About these data: all values are estimated by a machine-learned model of the named method and are neither calculated nor measured. Some random noise has been added.

In the case of Au on Hf's site next to interstitial Au in monoclinic HfO2 (P21/c), the binding energy (neutral defects, energy cost of separating the pair) from surrogate HSE06 is about 2.16 eV.
The surrogate HSE06 pairing energy for neutral pair from neutral constituents (positive = bound) for a defect pair of substitutional Sc on the Si site and substitutional Al on the Ge site (Sc_Si–Al_Ge) in zinc-blende SiGe (F-43m, no. 216, an ordered alloy) is 0.6 eV.
Within surrogate r2SCAN, the segregation energy per dopant atom for interstitial Nb at the buried interface of Zr5Si3-covered silicon(111) (remark: an idealized interface) comes to -2.5 eV.
According to surrogate HSE06, the binding energy (positive if they attract) (between neutral defects) for a defect pair of P replacing Zn and Sr replacing Zn in zinc-blende ZnS (F-43m) equals 1.2 eV.
